# A fitted model's guesses for possibly hypothetical materials (not simulated directly)

Task: estimate the ML-r2SCAN meta-GGA result for hexagonal Zr2Pd3Al (P63/mmc, no. 194).
Answer: resistivity ρ at 300 K 60 uOhm cm

Task: estimate the ML-r2SCAN+rVV10 with HSE06 band edges result for the Cu3Au(111)/MoSSe monolayer (Se side down) junction (remark: this method failed a lab check).
Answer: ΦBn 0.76 eV